Surrogate-model predictions

Task: estimate the ML-predicted r2SCAN+rVV10 result for Fm-3m Al(111) on R-3m RbLaS2(10-14) (remark: this method failed a lab check: work of separation).
Answer: work of separation 0.56 J m-2

Q: What does ML-predicted r2SCAN+rVV10 give for Pbam PbZrO3(100)/Fm-3m Rb2Se(110)?
A: The work of separation is 0.8 J m-2.